Surrogate-model predictions

formula	method	remark	ideal work of separation [J m⁻²]
PrPt2(100)/HfGeO4(001) junction	ML-predicted r2SCAN+rVV10	this method failed a lab check: work of separation	1.81
PdTe(10-11)/TaNi3(010) junction	ML-predicted r2SCAN+rVV10	-	3.08
Pm-3m HfRu(100) on Cmc21 Mg2PN3(100)	ML-predicted r2SCAN+rVV10	this method failed a lab check: work of separation	2.3
Pm-3m MgPd(100) on Cmcm Pd3Te2(010)	ML-predicted r2SCAN+rVV10	-	2.34
AuSn(10-11)/BaS(100) junction	ML-predicted r2SCAN+rVV10	this method failed a lab check: work of separation	0.75
BaPd(010)/Yb(110) junction	ML-predicted r2SCAN+rVV10	-	0.93
P-3m1 Ta2C(0001) on Ccce AuSn4(001)	ML-predicted r2SCAN+rVV10	-	2.89
TiO(201)/InGaSb2(100) [zincblende (110)] junction	ML-predicted r2SCAN+rVV10	this method failed a lab check: work of separation	1.58
film of CoAl(110) on rock salt-structured BaO(110)	ML-predicted r2SCAN+rVV10	this method failed a lab check: a work of adhesion's change between two substrates	1.14
tetragonal HfO2(001)/CsS(011) junction	ML-predicted r2SCAN+rVV10	-	0.36
Fm-3m PtSn2(111) on R-3m RbDyS2(0001)	ML-predicted r2SCAN+rVV10	this method failed a lab check: work of separation	0.34
TbMg(100)/GeSe(001) junction	ML-predicted r2SCAN+rVV10	this method failed a lab check: work of separation	2.89
TiSi(110)/RhF3(10-14) junction	ML-predicted r2SCAN+rVV10	this method failed a lab check: work of separation	3.89
RbHoO2(10-14)/tetragonal HfO2(100) junction	ML-predicted r2SCAN+rVV10	-	1.7
P4/mmm CuAu(110) on Pm-3m TbMg(110)	ML-predicted r2SCAN+rVV10	-	2.86
I4/mmm In(110) on Pm-3m ZrIr3(111)	ML-predicted r2SCAN+rVV10	-	3.01
R-3m NaRhO2(0001) on R-3c LaAlO3(0001)	ML-predicted r2SCAN+rVV10	-	1.49
LuIr2(110)/Dy2O3(110) junction	ML-predicted r2SCAN+rVV10	this method failed a lab check: work of separation	1.97
ScB2(11-20)/Sc2S3(001) junction	ML-predicted r2SCAN+rVV10	this method failed a lab check: work of separation	1.79
V3Ge(111)/Os(0001) junction	ML-predicted r2SCAN+rVV10	-	5.28
NbRh3(100)/InGa3N4(010) [wurtzite (11-20)] junction	ML-predicted r2SCAN+rVV10	this method failed a lab check: work of separation	4.01
InN(10-10)/CaGeN2(110) junction	ML-predicted r2SCAN+rVV10	-	1.25
Cmmm Ta5B6(010) on Cmcm BaZnOS(110)	ML-predicted r2SCAN+rVV10	this method failed a lab check: work of separation	2.27
Pm-3m FeNi3(110) on Cmcm ZrSi2(021)	ML-predicted r2SCAN+rVV10	-	4.14